{"compound": "monolayer HfSe2 on Sn(101)", "method": "ML-r2SCAN+rVV10 with HSE06 band edges", "remark": "this method failed a lab check", "electron barrier [eV]": 0.23}
{"compound": "Mg(0001)/ZrS3 monolayer junction", "method": "ML-r2SCAN+rVV10 with HSE06 band edges", "remark": "this method failed a lab check", "electron barrier [eV]": 0.01}
{"compound": "CuZn(110)/MoTe2 monolayer junction", "method": "ML-r2SCAN+rVV10 with HSE06 band edges", "remark": "this method failed a lab check", "electron barrier [eV]": 0.49}
{"compound": "monolayer Bi2Se3 on NiAl(110)", "method": "ML-r2SCAN+rVV10 with HSE06 band edges", "remark": "this method failed a lab check", "electron barrier [eV]": -0.71}
{"compound": "Mo(111)/SnS2 monolayer junction", "method": "ML-r2SCAN+rVV10 with HSE06 band edges", "remark": "this method failed a lab check", "electron barrier [eV]": 0.77}
{"compound": "TiC(100)/WSi2N4 monolayer junction", "method": "ML-r2SCAN+rVV10 with HSE06 band edges", "remark": "this method failed a lab check", "electron barrier [eV]": 1.39}
{"compound": "monolayer antimonene on Ga(010)", "method": "ML-r2SCAN+rVV10 with HSE06 band edges", "remark": "this method failed a lab check", "electron barrier [eV]": 0.78}
{"compound": "Mo(111)/PtTe2 monolayer junction", "method": "ML-r2SCAN+rVV10 with HSE06 band edges", "remark": "this method failed a lab check", "electron barrier [eV]": 1.14}
{"compound": "monolayer PtSe2 on Cu3Au(111)", "method": "ML-r2SCAN+rVV10 with HSE06 band edges", "remark": "this method failed a lab check", "electron barrier [eV]": 0.87}
{"compound": "monolayer MoSSe (S side down) on In(101)", "method": "ML-r2SCAN+rVV10 with HSE06 band edges", "remark": "this method failed a lab check", "electron barrier [eV]": 0.18}
{"compound": "Ti2CCl2/HfS2 monolayer junction", "method": "ML-r2SCAN+rVV10 with HSE06 band edges", "remark": "this method failed a lab check", "electron barrier [eV]": 0.25}
{"compound": "TiSe2/MoSi2N4 monolayer junction", "method": "ML-r2SCAN+rVV10 with HSE06 band edges", "remark": "this method failed a lab check", "electron barrier [eV]": 1.79}
{"compound": "Rh(110)/PtS2 monolayer junction", "method": "ML-r2SCAN+rVV10 with HSE06 band edges", "remark": "this method failed a lab check", "electron barrier [eV]": 1.26}
{"compound": "Zn(0001)/Sb2Te3 monolayer junction", "method": "ML-r2SCAN+rVV10 with HSE06 band edges", "remark": "this method failed a lab check", "electron barrier [eV]": -0.18}
{"compound": "Sc(0001)/GaS monolayer junction", "method": "ML-r2SCAN+rVV10 with HSE06 band edges", "remark": "this method failed a lab check", "electron barrier [eV]": 1.62}
{"compound": "In(001)/ZrSe2 monolayer junction", "method": "ML-r2SCAN+rVV10 with HSE06 band edges", "remark": "this method failed a lab check", "electron barrier [eV]": 0.24}
{"compound": "Rh(111)/MoSSe monolayer (S side down) junction", "method": "ML-r2SCAN+rVV10 with HSE06 band edges", "remark": "this method failed a lab check", "electron barrier [eV]": 0.74}
{"compound": "Cr(110)/WSe2 monolayer junction", "method": "ML-r2SCAN+rVV10 with HSE06 band edges", "remark": "this method failed a lab check", "electron barrier [eV]": 0.79}
{"compound": "Ca2N/MoSSe monolayer (S side down) junction", "method": "ML-r2SCAN+rVV10 with HSE06 band edges", "remark": "this method failed a lab check", "electron barrier [eV]": 0.42}
{"compound": "monolayer WSi2N4 on ZrC(100)", "method": "ML-r2SCAN+rVV10 with HSE06 band edges", "remark": "this method failed a lab check", "electron barrier [eV]": 0.73}
{"compound": "Cr(110)/SnO monolayer junction", "method": "ML-r2SCAN+rVV10 with HSE06 band edges", "remark": "this method failed a lab check", "electron barrier [eV]": 1.68}
{"compound": "AuAl2(111)/GaS monolayer junction", "method": "ML-r2SCAN+rVV10 with HSE06 band edges", "remark": "this method failed a lab check", "electron barrier [eV]": 0.58}
{"compound": "Cu(111)/PtS2 monolayer junction", "method": "ML-r2SCAN+rVV10 with HSE06 band edges", "remark": "this method failed a lab check", "electron barrier [eV]": 1.02}
{"compound": "monolayer GaS on graphite", "method": "ML-r2SCAN+rVV10 with HSE06 band edges", "remark": "this method failed a lab check", "electron barrier [eV]": 0.99}
{"compound": "Pt(100)/InSe monolayer junction", "method": "ML-r2SCAN+rVV10 with HSE06 band edges", "remark": "this method failed a lab check", "electron barrier [eV]": 0.64}
{"compound": "Zn(10-10)/GeSe monolayer junction", "method": "ML-r2SCAN+rVV10 with HSE06 band edges", "remark": "this method failed a lab check", "electron barrier [eV]": 0.85}
{"compound": "Ta(111)/GaS monolayer junction", "method": "ML-r2SCAN+rVV10 with HSE06 band edges", "remark": "this method failed a lab check", "electron barrier [eV]": 1.70}
{"compound": "TiN(100)/PdSe2 monolayer junction", "method": "ML-r2SCAN+rVV10 with HSE06 band edges", "remark": "this method failed a lab check", "electron barrier [eV]": 0.66}
{"compound": "Pd(110)/BiOCl monolayer junction", "method": "ML-r2SCAN+rVV10 with HSE06 band edges", "remark": "this method failed a lab check", "electron barrier [eV]": 0.01}
{"compound": "VSe2/SnO monolayer junction", "method": "ML-r2SCAN+rVV10 with HSE06 band edges", "remark": "this method failed a lab check", "electron barrier [eV]": 2.77}
{"compound": "monolayer SnS2 on ZrSiSe", "method": "ML-r2SCAN+rVV10 with HSE06 band edges", "remark": "this method failed a lab check", "electron barrier [eV]": 0.28}
{"compound": "Hf(10-10)/WSe2 monolayer junction", "method": "ML-r2SCAN+rVV10 with HSE06 band edges", "remark": "this method failed a lab check", "electron barrier [eV]": 0.76}